Read every value below as a machine-learned estimate of what the stated method would give, not as a calculation or measurement. Some random noise has been added.

The short answer is that the ML-estimated r2SCAN dopant segregation energy for Sn on a host lattice site in the interfacial region of GdSi2/Si(110) (remark: an idealized interface) is -0.7 eV.
The segregation energy (minimum dopant energy over interface sites minus its energy within the semiconductor) that ML-estimated r2SCAN assigns to an interstitial Zr atom at the interface of Zr5Te4 (relaxed from COD 8101423) on Si(001) (remark: an idealized interface) is about -2.6 eV.
In ML-estimated r2SCAN, the segregation energy per dopant atom associated with Sc at an interstitial site in the interfacial region of V3Si/SiGe(001) (remark: an idealized interface) is about -1.97 eV.
ML-estimated HSE06 predicts the defect-pair binding energy (all species neutral, positive for attraction) for Si at a site normally held by O next to a single vanadium interstitial in Y2O3 (Ia-3) to be 3.51 eV.
For the energy of segregation (dopant at the optimal interface site minus dopant in the semiconductor) of the amorphous La0.6Al0.4O1.5/Ge(001) heterointerface hosting C substituting for Ge (remark: an idealized interface; a learned potential made the glass), ML-estimated r2SCAN yields -0.77 eV.
ML-estimated r2SCAN puts the relaxed work of adhesion for B-ended Ta2B(001) (CuAl2 structure) covered first with 10.5 atoms of H per square nanometre and then with K(110) (remark: not checked against measurements) at 0.66 J/m2.
Evaluating the relaxed work of separation for the interface between W(110) and WSi2(101) (molybdenum disilicide structure) containing Cl at an areal density of 8.6 nm^-2 (remark: this method has passed no lab check, and failed one on pairs that react) with ML-estimated r2SCAN+rVV10 gives about 0.5 J/m2.
Based on ML-estimated r2SCAN, the bulk-to-interface transfer energy (dopant energy at the best interface site minus that in the semiconductor) for the Hf5Ge3/Si(111) interface with a single Te atom replacing Si (remark: an idealized interface) is estimated at -2.1 eV.
ML-estimated r2SCAN puts the relaxed work of adhesion for Sn(100)/TiSi2(010) (C54 structure) with Si at a coverage of 1.14 ML between film and substrate (remark: not checked against measurements) at 0.83 J/m2.
The ML-estimated r2SCAN+rVV10 prediction for the work of separation of the Ni(111)/Hf-ended orthorhombic perovskite-type SrHfO3(010) interface with 8.0e14 atoms/cm² of N (remark: this method failed a lab check: a work of adhesion's change between two substrates) is 1.2 J/m2.
The ML-estimated r2SCAN+rVV10 number for the work of adhesion (energy per area to part the interface into relaxed surfaces, leaving the impurity where the energy is lower) of Mo(110) deposited over 13.7 atoms/nm² of Ti on TaN-ended Ta2N(11-21) (ε-Fe2N structure) (remark: this method has passed no lab check, and failed one on pairs that react) is about 4.66 J/m².
The short answer is that the ML-estimated HSE06 pair binding energy (energy of the isolated neutral defects minus that of the neutral pair) for a complex of Cu occupying one Ge site and a single Bi atom replacing O at nearest-neighbour separation in quartz-type GeO2 is about 4.5 eV.
Going by ML-estimated HSE06, the defect-pair binding energy (all species neutral, positive for attraction) for one H atom in place of a host Ge atom in the first coordination shell of the Mo interstitial in germanium should be 2.3 eV.
Note on the Ti(0001)/BaO-ended cubic perovskite-type BaZrO3(001) boundary decorated with H at 8.5 atoms per nm² (remark: this method failed a lab check: a work of adhesion's change between two substrates): film-substrate work of separation (including relaxation, with the impurity remaining on the surface where it is more stable) with ML-estimated r2SCAN+rVV10 is 1.3 J/m2.
With ML-estimated r2SCAN, the dopant segregation energy (best interface site relative to the semiconductor interior, negative if the interface is preferred) for Te at a site normally held by Si where Be5Au meets Si(110) (remark: an idealized interface) is -1.8 eV.
ML-estimated r2SCAN+rVV10 predicts the relaxed work of separation (impurity left on the energetically preferred surface) for the NiAl(110)/Si-ended FeSi-type CoSi(111) stack with 3.0e14 Cl atoms per square centimetre between the layers (remark: this method has passed no lab check, and failed one on pairs that react) to be about 1.40 J/m².
Using ML-estimated r2SCAN, we find that the bulk-to-interface segregation energy for a single Pd interstitial at the interface of Hf3Si2 (U3Si2 type) on Si(111) (remark: an idealized interface) is -1.63 eV.
